Surrogate-model predictions

4H-silicon carbide, W hopping between interstitial positions, +2 charge state by ML-estimated DFT-r2SCAN -> migration barrier 2.45 eV
sapphire (alumina), complex of O-site P and O-site F (PO–FO) by ML-DFT-HSE06 (remark: shallow levels aren't counted) -> transition level above valence band (+2/+1) 2.35 eV
HfZrO4 (Pc), Sr on Hf's site next to a vacancy of Hf, an ordered alloy by ML-estimated DFT-HSE06 (remark: shallow levels aren't counted) -> transition level above valence band (0/-2) 1.5 eV
baddeleyite (zirconia), complex of O-site Si and Zr-site Al (SiO–AlZr) by ML-estimated DFT-HSE06 -> binding energy (positive if they attract) (Al_Zr(-1) + Si_O(-2) → Al_Zr–Si_O(-3)) 0.45 eV
monoclinic hafnium oxide, Cu hopping between interstitial positions, neutral by ML-DFT-r2SCAN -> migration barrier 1.88 eV
β-gallium oxide (C2/m, No. 12), complex of a vacancy on the O sublattice and Ga-site Mn (VO–MnGa) by surrogate DFT-HSE06 (remark: shallow levels aren't counted) -> transition level above valence band (+3/+2) 0.82 eV
diamond cubic silicon, complex of substitutional O and substitutional N (OSi–NSi) by estimated DFT-HSE06 -> binding energy (positive if they attract) (between neutral defects) 2.67 eV